Surrogate-model predictions

When a film of ScSi(001) [Cmcm] on ScTaO4(110) [P2/c] is calculated with surrogate r2SCAN+rVV10 (remark: this method failed a lab check: work of separation), the work per unit area to separate the interface into two free surfaces is 1.4 J/m^2.
We ran surrogate r2SCAN+rVV10 on a film of MnPS3(001) [C2/m] on BaF2(111) [Fm-3m] and found that its work per unit area to separate the interface into two free surfaces is 0.3 J/m^2.
When P21212 Pd7Se4(010) on Pnma NiGe(001) is calculated with surrogate r2SCAN+rVV10, the work per unit area to separate the interface into two free surfaces is 2.5 J/m^2.
When a film of SrSn(010) [Cmcm] on ZrS3(001) [P2_1/m] is calculated with surrogate r2SCAN+rVV10 (remark: this method failed a lab check: work of separation), the work per unit area to separate the interface into two free surfaces is 0.8 J/m^2.
When a film of W2B(001) [I4/mcm] on ThP(100) [Fm-3m] is calculated with surrogate r2SCAN+rVV10, the work per unit area to separate the interface into two free surfaces is 3.1 J/m^2.
When the O-terminated PtCoO2(01−11)/Ta(110) interface is calculated with surrogate r2SCAN+rVV10 (remark: this method has passed no lab check, and failed one on pairs that react), the reversible work per unit area to separate the interface into two free surfaces is 4.5 J/m^2.
When a film of BaNbO3(100) [Pm-3m] on GaAs(100) [F-43m] is calculated with surrogate r2SCAN+rVV10 (remark: this method failed a lab check: work of separation), the work per unit area to separate the interface into two free surfaces is 1.5 J/m^2.
We ran surrogate r2SCAN+rVV10 on a film of CoSn(20-21) [P6/mmm] on YScO3(110) [Pnma] (remark: this method failed a lab check: work of separation) and found that its work per unit area to separate the interface into two free surfaces is 1.2 J/m^2.
When Fm-3m Cu(111) on Fd-3m ZrW2(111) is calculated with surrogate r2SCAN+rVV10, the work per unit area to separate the interface into two free surfaces is 4.1 J/m^2.
We ran surrogate r2SCAN+rVV10 on the MoO3(100)/Au(001) interface (remark: this method failed a lab check: a work of adhesion's change between two substrates) and found that its reversible work per unit area to separate the interface into two free surfaces is 0.5 J/m^2.
When a film of Ca(111) [Fm-3m] on CuAl2(101) [I4/mcm] is calculated with surrogate r2SCAN+rVV10, the work per unit area to separate the interface into two free surfaces is 1.9 J/m^2.
We ran surrogate r2SCAN+rVV10 on a film of In(101) [I4/mmm] on ScPtSb(110) [F-43m] (remark: this method failed a lab check: work of separation) and found that its work per unit area to separate the interface into two free surfaces is 1.4 J/m^2.
When a film of BaPd(010) [Cmcm] on V2B3(111) [Cmcm] is calculated with surrogate r2SCAN+rVV10, the work per unit area to separate the interface into two free surfaces is 1.6 J/m^2.
When a film of Hf2Ge(112) [I4/mcm] on BaMg2Sb2(0001) [P-3m1] is calculated with surrogate r2SCAN+rVV10 (remark: this method failed a lab check: work of separation), the work per unit area to separate the interface into two free surfaces is 1.6 J/m^2.
When a film of SrCN2(01-12) [R-3m] on YNiSb(110) [F-43m] is calculated with surrogate r2SCAN+rVV10, the work per unit area to separate the interface into two free surfaces is 1.1 J/m^2.
We ran surrogate r2SCAN+rVV10 on a film of TaAs2(20-1) [C2/m] on K2PtCl4(001) [P4/mmm] (remark: this method failed a lab check: work of separation) and found that its work per unit area to separate the interface into two free surfaces is 0.2 J/m^2.